Surrogate-model predictions

With ML-predicted HSE, we obtain for a complex of a tungsten-for-gallium substitution and a lanthanum-for-gallium substitution (W_Ga–La_Ga) in gallium arsenide GaAs a pairing energy (La_Ga (q = 0) + W_Ga (q = +2) → (La_Ga–W_Ga) (q = +2), positive means attraction) of 0.11 eV. With estimated HSE, we obtain for Nb on Zr's site next to Nb on Zr's site in monoclinic ZrO2 in P21/c a pairing energy (neutral defects, positive means attraction) of 0.12 eV. With ML-predicted HSE, we obtain for interstitial Cr next to interstitial Si in diamond cubic Si in Fd-3m a pairing energy (Crᵢ (q = +1) + Siᵢ (q = 0) → (Crᵢ–Siᵢ) (q = +1), positive means attraction) of 1.56 eV. Calculations on a complex of an interstitial copper atom and a tungsten-for-hafnium substitution (Cuᵢ–W_Hf) in monoclinic HfO₂ with surrogate HSE yield a pairing energy (E_F at the CBM, positive means attraction) of 0.7 eV. Calculations on a complex of a gallium-for-silicon substitution and a carbon-for-nitrogen substitution (Ga_Si–C_N) in β-Si₃N₄ with ML-predicted HSE yield a pairing energy (C_N (q = +1) + Ga_Si (q = 0) + h⁺ → (C_N–Ga_Si) (q = +2), positive means attraction) of 0.69 eV. With ML-estimated HSE, we obtain for a complex of an interstitial copper atom and a nitrogen-for-oxygen substitution (Cuᵢ–N_O) in beta-Ga₂O₃ in C2/m a pairing energy (N_O (q = +2) + Cuᵢ (q = +2) → (N_O–Cuᵢ) (q = +4), positive means attraction) of -1.13 eV. Calculations on a complex of a zinc-for-aluminum substitution and a rhenium-for-aluminum substitution (Zn_Al–Re_Al) in theta-Al₂O₃ with estimated HSE yield a pairing energy (neutral defects, positive means attraction) of 3.72 eV. Calculations on B on Ge's site next to Sc on Si's site in zinc-blende SiGe in F-43m (an ordered alloy) with ML-predicted HSE yield a pairing energy (E_F at midgap, positive means attraction) of -0.04 eV.